Output of a DFT surrogate for materials that may not exist (not calculations):

ScI2F6 (P-1) was studied in ML-r²SCAN+rVV10, where its hole mass equals 2.22 m_e.
Within ML-r²SCAN+rVV10, N8H16Cl2O2Pt (C2/c) is found to have a hole mass of 10.7 m_e.